TlTi4S8(110) (space group F-43m) was studied in ML-r2SCAN, where its work function equals 5.20 eV.
TaV2Sb(101) (space group P42/mmc) was studied in ML-r2SCAN, where its work function equals 4.08 eV.